Predictions of a model fitted to DFT.

crystal; symmetry; theory; remark; result
Cu₂ZnSiTe₄(001) covered by La₂O₂S(0001); -; ML-r²SCAN+rVV10 with HSE06 band edges; -; valence band step from Cu₂ZnSiTe₄ to La₂O₂S -1.77 eV
NiBi₂/CdTe(001) stack; -; ML-r2SCAN; -; interface energy per unit area 0.42 J m-2
TiSb₂/CdSe(0001) stack; -; ML-r2SCAN; -; interface energy per unit area 0.31 J m-2
Ag1 Cu3 Sc4 Zn16; P4mm; ML-r2SCAN; -; B0 97 GPa
amorphous Sb44Mg44Ti12 oxide; -; ML-r2SCAN; a learned potential made the glass; formation energy per atom -2.42 eV per atom
Al1 Bi1 O3; Pmc2₁; ML-r2SCAN; -; clamped-ion dielectric permittivity ε(∞) 5.12
HfPbS2O7; P-1; ML-r²SCAN+rVV10; -; modulus of elasticity in shear 30.2 GPa
Au with Mn in solid solution (600 K); -; ML-r2SCAN; -; free energy of grain boundary segregation -0.05 eV
interface between Al₃Pt and a-HfO₂, interfacial oxygen 2 nm⁻²; -; ML-r2SCAN; "a learned potential made the glass; this method failed a lab check"; WF_eff 3.52 eV
C3 Eu4 Mg1 P2; C2; ML-r2SCAN; -; modulus of elasticity in shear 31.2 GPa
Ba4 Ga1 Mg1 Si4; P31m; ML-r2SCAN; -; plasma frequency ωp 2.01 eV
crystalline Ti on amorphous SiO2; -; ML-r2SCAN; a learned potential made the glass; rigid work of separation 3.62 J m-2